We used a machine-learned model to estimate what the named method would give for every value below; these are not calculations or measurements. Some random noise has been added.

The predicted minimum segregation energy (interface minus semiconductor interior, at the most favourable site) for the B_Si substitutional defect at the plane of contact between amorphous Hf0.9Si0.1O1.45N0.36 and SiGe(001) (remark: an idealized interface; a learned potential made the glass), using ML-r2SCAN, is -0.4 eV.
At the ML-r2SCAN+rVV10 level, the relaxed work of adhesion for Bi(0001) deposited over 1.4e15 atoms/cm² of Al on Mo-ended rhombohedral MoB2-type MoB2(0001) (remark: this method has passed no lab check, and failed one on pairs that react) is 1.1 J/m2.
For reference, the ML-r2SCAN best-site segregation energy for the F interstitial placed at the Rh2Si-on-Si(111) interface (remark: an idealized interface) is -1.2 eV.
The ML-r2SCAN result for the relaxed work of separation (cost per unit area of detaching the film, with the impurity on the more favourable face) of In2O3(110) (bixbyite structure) coated with Ta(110), with a sheet density of 1.2e15 B atoms per cm² at the boundary (remark: not checked against measurements) is 2.0 J/m2.
Next is a pair of adjacent defects in cuprite Cu2O comprising the C interstitial and interstitial Na, where ML-HSE06 puts the binding energy (drop in energy from two distant neutral defects to one neutral pair) at 2.0 eV.
For the vacancy-dopant cluster binding energy (amount by which the neutral cluster lies below all its isolated neutral parts) for a monovacancy with one S and one Bi substituted in its first shell in Ge (Fd-3m), the ML-HSE06 value is 4.1 eV.
According to ML-HSE06, the stepwise interstitial binding energy for Nb at an interstitial site held at a dopant-vacancy complex of composition SbV in germanium (remark: all defects neutral) equals 3.1 eV.
With ML-r2SCAN, the interface segregation energy for an interstitial C atom at the boundary between Si(111) and a film of TiGe2 (remark: an idealized interface) is about -1.87 eV.
ML-r2SCAN+rVV10 predicts the interfacial work of separation for Ag(001) in contact with bixbyite-type Sc2O3(110) across an interface containing 5.9e14 atoms/cm² of F (remark: this method failed a lab check: a work of adhesion's change between two substrates) to be 1.4 J/m².
We consider an interface between RuO2 and Si(110) containing a single Cl interstitial (remark: an idealized interface), for which the ML-r2SCAN interfacial dopant segregation energy is about -4.6 eV.
For the Ni_i defect captured by a single vacancy in Ge (Fd-3m), the neutral-pair binding energy at the ML-HSE06 level of theory is 2.82 eV.
Using ML-HSE06, we find that the neutral-pair binding energy (positive when the pair is more stable than its separate neutral parts) for the C_i defect as a nearest neighbour of substitutional Sc on the Ge site in quartz-type GeO2 is 2.2 eV.
Density functional theory with ML-r2SCAN puts the work of separation (relaxed separated slabs minus the joined interface, per unit area, with the impurity on its preferred side) for an interface holding Cl at 6.2 atoms per nm² between Sn(100) and rock salt-type HfN(001) (remark: not checked against measurements) at 0.10 J/m2.
Method: ML-r2SCAN+rVV10; property: relaxed work of adhesion; structure: the Ni(001)/HfO2(-111) (baddeleyite structure) boundary decorated with O at a dose of 5.7e14 cm^-2 (remark: this method failed a lab check: a work of adhesion's change between two substrates); value: about 1.5 J/m².
